# ML estimates for materials that may not exist

ML-HSE06 run on C₁₂H₁₂BeBr₂Sb₂O₂ (space group P1̄) finished: estimated band gap = 3.58 eV
ML-HSE06 run on RbZn₂Cl₅ (space group Cmcm) finished: estimated band gap = 5.32 eV